Formula, Space group, System, Method, Migration barrier [eV]
CdBeTe2, I-42d, "interstitial Be diffusion, ion charge: 1, path: the easiest", ML-r²SCAN on a learned potential's paths, 0.6
CaBi2O4, C2/m, "Ca diffusion via vacancies, ion charge: 2, path: the easiest", ML-HSE06 on a learned potential's paths, 0.9
Si16C15N, Cm, "interstitial C diffusion, ion charge: 2, path: the easiest", ML-r²SCAN on a learned potential's paths, 1.0
Ti4Ge3Si, P21/m, "Ge diffusion via vacancies, path: the easiest", ML-r²SCAN on a learned potential's paths, 0.7
Ru7PdO16, Immm, "O diffusion via vacancies, path: the easiest", ML-r²SCAN on a learned potential's paths, 1.5
CoRhSe3, Pna21, "Rh diffusion via vacancies, path: the easiest", ML-r²SCAN on a learned potential's paths, 2.3
RaBi2O4, C2/m, "Ra migration by the vacancy mechanism, charge: 2, path: the easiest", ML-HSE06 on a learned potential's paths, 0.9
strontium metaniobate, C2221, "Sr diffusion via vacancies, ion charge: 2, path: the easiest", ML-r²SCAN on a learned potential's paths, 2.4
CePu3Pa12C16, P4/mmm, "C migration by the interstitial mechanism, path: the easiest", ML-r²SCAN on a learned potential's paths, 0.8
titania, P21/c, "O diffusion via vacancies, ion charge: -2, path: the easiest", ML-r²SCAN on a learned potential's paths, 0.9
RuS2, P42/mnm, "S migration by the vacancy mechanism, path: the easiest", ML-r²SCAN on a learned potential's paths, 1.9
Ac2MoO6, P21/c, "interstitial Ac diffusion, ion charge: 3, path: the easiest", ML-r²SCAN on a learned potential's paths, 1.2
NbMn3Pd12, P4/mmm, "interstitial Pd diffusion, path: the easiest", ML-r²SCAN on a learned potential's paths, 0.3
AgAlS2, I-42d, "Ag migration by the interstitial mechanism, charge: 1, path: the easiest", ML-r²SCAN+rVV10 on a learned potential's paths, 0.1
CdMg7Te8, F-43m, "interstitial Te diffusion, path: the easiest", ML-HSE06 on a learned potential's paths, 0.4
Ga4BiAs3, P-43m, "interstitial Ga diffusion, ion charge: 3, path: the easiest", ML-HSE06 on a learned potential's paths, 0.7